# Approximate values from a learned model for real and hypothetical materials (not first-principles results)

Pd3Sn(110)/Cu(110), coincidence cell 4
functional: ML-r2SCAN+rVV10
remark: this method failed a lab check
ideal work of separation: 3.5 J m⁻²

cubic GeTe(110)/NiSi(111)
functional: ML-r2SCAN+rVV10
remark: this method failed a lab check
ideal work of separation: 1.8 J m⁻²

YAlO3(100)/In2Se3(10-10)
functional: ML-r2SCAN+rVV10
remark: this method failed a lab check
ideal work of separation: 0.7 J m⁻²

RbCl(100)/BaSiF6(11-20)
functional: ML-r2SCAN+rVV10
remark: this method failed a lab check
ideal work of separation: 0.3 J m⁻²

MoSe2(0001)/KBrO3(11-20), coincidence cell 2
functional: ML-r2SCAN+rVV10
remark: this method failed a lab check
ideal work of separation: 0.2 J m⁻²

NbC(100)/GaAs(110)
functional: ML-r2SCAN+rVV10
remark: this method failed a lab check
ideal work of separation: 0.8 J m⁻²

Sn(110)/ZrSi(010)
functional: ML-r2SCAN+rVV10
remark: this method failed a lab check
ideal work of separation: 1.7 J m⁻²

AlInAs2(100) [zincblende (110)]/ZnSiO3(110)
functional: ML-r2SCAN+rVV10
remark: this method failed a lab check
ideal work of separation: 1.1 J m⁻²

WS2(0001)/tetragonal HfO2(001)
functional: ML-r2SCAN+rVV10
remark: this method failed a lab check
ideal work of separation: 0.3 J m⁻²

TiSi2(010) (Fddd)/ScGa2(10-11) (P6/mmm)
functional: ML-r2SCAN+rVV10
remark: this method failed a lab check
ideal work of separation: 2.3 J m⁻²

GdAlO3(001)/LaMg3(100)
functional: ML-r2SCAN+rVV10
remark: this method failed a lab check
ideal work of separation: 1.7 J m⁻²

Sc3InN(100)/BeO2H2(001)
functional: ML-r2SCAN+rVV10
remark: this method failed a lab check
ideal work of separation: 1.2 J m⁻²

Nb3Te4(11-20)/Ag3PS4(100)
functional: ML-r2SCAN+rVV10
remark: this method failed a lab check
ideal work of separation: 0.6 J m⁻²

P4/mbm RbAlF4(111) on P63/mmc La(0001)
functional: ML-r2SCAN+rVV10
remark: this method failed a lab check
ideal work of separation: 0.9 J m⁻²

Pbca PdSe2(001) on Im-3m W(110), fit 2
functional: ML-r2SCAN+rVV10
remark: this method failed a lab check
ideal work of separation: 2.6 J m⁻²

AgInTe2(001)/Si(111), coincidence cell 2
functional: ML-r2SCAN+rVV10
remark: this method failed a lab check
ideal work of separation: 1.8 J m⁻²

Cc Cu2SiS3(010) on P-1 In4Sn3O12(01-1)
functional: ML-r2SCAN+rVV10
remark: this method failed a lab check
ideal work of separation: 1.4 J m⁻²

Pt(110)/V2AlC(10-10)
functional: ML-r2SCAN+rVV10
remark: this method failed a lab check
ideal work of separation: 4.1 J m⁻²

Li(110)/SrMg2Bi2(0001)
functional: ML-r2SCAN+rVV10
remark: this method failed a lab check
ideal work of separation: 1.0 J m⁻²

Pnma LaCrO3(100) on P63/mmc MoTe2(0001)
functional: ML-r2SCAN+rVV10
remark: this method failed a lab check
ideal work of separation: 0.4 J m⁻²

CuGaTe2(110)/Sr3Ti2O7(001)
functional: ML-r2SCAN+rVV10
remark: this method failed a lab check
ideal work of separation: 0.6 J m⁻²

BaI2(100)/Zr3N4(100)
functional: ML-r2SCAN+rVV10
remark: this method failed a lab check
ideal work of separation: 0.6 J m⁻²

P42/nmc HfO2(100) on P4/nmm ThOTe(001)
functional: ML-r2SCAN+rVV10
remark: this method failed a lab check
ideal work of separation: 0.5 J m⁻²

CuS(0001)/TiB2(0001)
functional: ML-r2SCAN+rVV10
remark: this method failed a lab check
ideal work of separation: 4.5 J m⁻²